Rough figures, taken from calculations and perturbed at random

Diffusion of interstitial arsenic in GeO$_2$ (space group P3$_1$21) (α-quartz, singly negative) was studied in approximate DFT (r2SCAN), where its E$_m$ (along [0 0 1] and possibly other directions) equals 2.02 eV. C on O's site next to Mg on Hf's site in monoclinic HfO2 (space group P21/c) was studied in approximate hybrid DFT (HSE06) (remark: the host may rearrange around C_O–Mg_Hf(+4); C_O–Mg_Hf(+4) may not be converged), where its (4+/2+) CTL above the VBM equals 2.33 eV. A $\mathrm{Se_{Si}}$-$\mathrm{Ga_{Si}}$ pair in Si was studied in approximate hybrid DFT (HSE06), where its E$_{bind}$ (isolated defects minus complex) for neutral defects equals 2.08 eV. A $\mathrm{Sc_{Hf}}$-$\mathrm{La_{Zr}}$ pair in ordered Hf$_{0.5}$Zr$_{0.5}$O$_2$ (space group Pc) (an ordered alloy) was studied in approximate hybrid DFT (HSE06) (remark: the host may rearrange around La_Zr–Sc_Hf(+1); the host may rearrange around La_Zr(+1)), where its E$_{bind}$ (isolated defects minus complex) for $\mathrm{La_{Zr}}^{•}$ + $\mathrm{Sc_{Hf}}^{×}$ ⇌ ($\mathrm{La_{Zr}}$–$\mathrm{Sc_{Hf}}$)$^{•}$ equals 1.22 eV.